Estimates, from a fitted model

Columns: ML-estimated lattice part of the thermal conductivity [W/(m K)]; ML-estimated bulk modulus [GPa]; ML-estimated room-temperature thermal conductivity [W/(m K)]
AlIn3As4 11.6 63 7.1
La<sub>0.89</sub>Co<sub>2</sub>Fe<sub>2</sub>Sb<sub>12.02</sub> (space group Im-3, No. 204) 1.69 90 1.7
OPtSe 20.3 71 10
Nd0.85Ru0.2Fe3.8Sb12 1.17 90 1.4
CuPS 5.6 82 4.4
InLa<sub>2</sub>Pt 2.04 64 7.4
Ta<sub>0.8</sub>V<sub>0.2</sub>Se<sub>2</sub> (space group P-3m1, No. 164) 4.19 47.2 3.4
As<sub>5</sub>CaCo<sub>2</sub>In<sub>3</sub> 2.37 69 4.3
ClN<sub>7</sub>O<sub>15</sub>Pr 1.12 17.7 1.5
Sb2RhSe 3.73 96 4.0
Bi<sub>2</sub>KMg<sub>2</sub> 1.72 26.4 2.1
AgCaMg 2.02 40.7 62
BiSiSe3 (space group R-3) 1.29 37.2 1.1
Ca<sub>3.19</sub>Ni<sub>10.81</sub>P<sub>7</sub> (space group P-6, No. 174) 5.0 143 15
ErLa<sub>3</sub>P<sub>5</sub> 2.37 82 1.2
MgCuB 7.1 109 59